Predictions of a model fitted to DFT for materials that may not exist:

Crystal	Method	Remark	ΔE_form [eV per atom]
a-Si0.65Sc0.35O0.912N0.608	ML-r²SCAN	a learned potential made the glass	-2.37
a-Ti0.62Si0.38O1.43N0.38	ML-r²SCAN	a learned potential made the glass	-2.50
a-As29Si6Se65	ML-r2SCAN+D3	a learned potential made the glass	-0.09
a-Sr0.69Si0.31O1.141N0.113	ML-r²SCAN	a learned potential made the glass	-2.94